Estimated by a model fitted to DFT

[surrogate r2SCAN+rVV10] cubic FeNi3(111) covered by α-Ga(111): W_sep = 3.31 J/m2
[surrogate r2SCAN+rVV10] Ca(001)–Mo-terminated Mo3Si(110) interface (remark: this method has passed no lab check, and failed one on pairs that react): W_sep = 2.32 J/m2